Estimates for ideal, clean interfaces

Ta₅N₆(0001)/NaI(110) interface by ML-estimated r2SCAN+rVV10 (remark: this method failed a lab check: work of separation) → interfacial work of separation 0.95 J/m^2